Machine-learning estimates for possibly hypothetical materials:

Compound; Space group; System; Functional; Result
Al3ZrBa6NO11; Fm-3m; 300 K; ML-r²SCAN; lattice thermal conductivity without isotope scattering 2.37 W/m-K
AuYSe2; P42/nmc; temperature: 300; ML-r2SCAN+rVV10; mean κ_lat at 300 K with no phonon–isotope scattering (r2SCAN phonon BTE) 1.01 W/m-K
SnOS; Pmna; -; ML-r²SCAN; mean κ_lat at 300 K with no phonon–isotope scattering (r2SCAN phonon BTE) 13.7 W/m-K
RhAgS2; P-4m2; 300 K; ML-r²SCAN; lattice thermal conductivity without isotope scattering 4.7 W/m-K
ScDySr2O6; P21/c; 300 K; ML-r²SCAN; lattice thermal conductivity without isotope scattering 3.00 W/m-K
Sn4ReTh3Cl24; R3; -; ML-r2SCAN+rVV10; mean κ_lat at 300 K with no phonon–isotope scattering (r2SCAN phonon BTE) 0.38 W/m-K
CrVO4-type FePO4; -; 300 K; ML-r2SCAN+U; lattice thermal conductivity without isotope scattering 9.7 W/m-K
Rb2Te2; P63/mmc; 300 K; ML-r2SCAN+rVV10; lattice thermal conductivity without isotope scattering 0.49 W/m-K
In9Sc6P5O15; Cm; temperature: 300; ML-r²SCAN; mean κ_lat at 300 K with no phonon–isotope scattering (r2SCAN phonon BTE) 3.9 W/m-K
WCu3La4O12; P63/mmc; 300 K; ML-r2SCAN+U; lattice thermal conductivity without isotope scattering 2.41 W/m-K
OsAs2Se; P21/c; at 300 K; ML-r²SCAN; lattice thermal conductivity without isotope scattering 16.7 W/m-K
YSbSe4; Pc; -; ML-r2SCAN+rVV10; mean κ_lat at 300 K with no phonon–isotope scattering (r2SCAN phonon BTE) 1.27 W/m-K
C5H8N6O; Pbcm; 300 K; ML-r²SCAN; lattice thermal conductivity without isotope scattering 2.78 W/m-K
Mo2NbPm6O13; P21; temperature: 300; ML-r²SCAN; mean κ_lat at 300 K with no phonon–isotope scattering (r2SCAN phonon BTE) 3.8 W/m-K
Ba3BS3F3; P63/mmc; 300 K; ML-r²SCAN; lattice thermal conductivity without isotope scattering 1.58 W/m-K
GaCu2BiSe4; I-42m; 300 K; ML-r2SCAN+rVV10; lattice thermal conductivity without isotope scattering 1.91 W/m-K
AlInSr2Se5; Cmc21; temperature: 300; ML-r²SCAN; mean κ_lat at 300 K with no phonon–isotope scattering (r2SCAN phonon BTE) 0.94 W/m-K
Si8GeC9; R3m; temperature: 300; ML-r²SCAN; mean κ_lat at 300 K with no phonon–isotope scattering (r2SCAN phonon BTE) 263 W/m-K
2H delafossite AlAgO2; -; -; ML-r²SCAN; mean κ_lat at 300 K with no phonon–isotope scattering (r2SCAN phonon BTE) 46 W/m-K
Na2FrSbS4; I-42m; temperature: 300; ML-r²SCAN; mean κ_lat at 300 K with no phonon–isotope scattering (r2SCAN phonon BTE) 0.68 W/m-K
Zr2BaAgF11; I4/m; 300 K; ML-r²SCAN; lattice thermal conductivity without isotope scattering 1.29 W/m-K
La2O2Se; P42/n; 300 K; ML-r²SCAN; lattice thermal conductivity without isotope scattering 6.6 W/m-K
CrGaSbO6; P42nm; 300 K; ML-r2SCAN+U; lattice thermal conductivity without isotope scattering 15.1 W/m-K
WMnPb2O6; Fm-3m; 300 K; ML-r2SCAN+U; lattice thermal conductivity without isotope scattering 1.66 W/m-K